These notes report only estimates from a machine-learned model of what the named methods would give, not calculations or measurements. Some random noise has been added.

With ML-estimated r2SCAN+rVV10, the separation energy per unit area (after relaxation, impurity kept on the side that minimizes the energy) for the Tl(0001)/Fe2P-type Pd2Si(0001) interface with 3.5e14 atoms/cm² of F (remark: this method has passed no lab check, and failed one on pairs that react) is 1.5 J/m².
The ML-estimated r2SCAN prediction for the relaxed work of separation of the Al(111)/V-ended VB2(0001) (aluminium diboride structure) interface with an amount of C equivalent to 0.78 ML (remark: not checked against measurements) is 4.26 J/m².
[ML-estimated r2SCAN] The relaxed separation work (lower of the values for leaving the impurity on the film or on the substrate) for the Pd(001)/CdF2(111) (fluorite structure) stack with a sheet density of 6.4e14 Cl atoms per cm² between the layers (remark: not checked against measurements) is about 0.26 J/m².
In the ML-estimated r2SCAN description of YF3(001) (β-YF3 structure) covered first with 5.7e14 F atoms per square centimetre and then with Sn(100) (remark: not checked against measurements), the work of separation (relaxed separated slabs minus the joined interface, per unit area, with the impurity on its preferred side) is 0.9 J/m².
Question: For the Cu(111)/LiF(110) (rock salt structure) interface with H at an areal density of 9.0 nm^-2 (remark: this method failed a lab check: a work of adhesion's change between two substrates), what is the work of adhesion (energy per area to part the interface into relaxed surfaces, leaving the impurity where the energy is lower) in ML-estimated r2SCAN+rVV10? Answer: 0.4 J/m2.
The value we adopt for the ML-estimated r2SCAN+rVV10 interfacial work of separation of Pb(111) deposited over 0.58 ML of P on NaCl(001) (rock salt structure) (remark: this method failed a lab check: a work of adhesion's change between two substrates) is 0.23 J/m2.
For reference, the ML-estimated r2SCAN work of adhesion (energy per area to part the interface into relaxed surfaces, leaving the impurity where the energy is lower) for a layer of Ti(0001) on a substrate of bismite-type Bi2O3(-101) with 2.5 Cl atoms per square nanometre sandwiched between them (remark: not checked against measurements) is about 4.0 J/m².
For ζ-Fe2N-type Mo2C(111) covered first with B impurities at 4.1e14 cm⁻² and then with Mg(0001) (remark: not checked against measurements), ML-estimated r2SCAN gives the relaxed separation work as about 2.48 J/m2.
This section concerns Al(111)/B-ended aluminium diboride-type ZrB2(0001) with C impurities at 1.2e15 cm⁻² between film and substrate (remark: this method has passed no lab check, and failed one on pairs that react), whose relaxed separation work in ML-estimated r2SCAN+rVV10 is 2.3 J/m².
The ML-estimated r2SCAN+rVV10 interfacial work of separation for Co(0001) on rhombohedral oxyfluoride-type YOF(0001) with 1.3e15 F atoms per square centimetre trapped beneath the film (remark: this method failed a lab check: a work of adhesion's change between two substrates) is about 0.46 J/m2.
For the Ag(111)/Si-ended V3Si(111) (A15 structure) interface with 1.1e15 atoms/cm² of S (remark: this method has passed no lab check, and failed one on pairs that react), the interfacial work of separation expected from ML-estimated r2SCAN+rVV10 is about 0.89 J/m2.
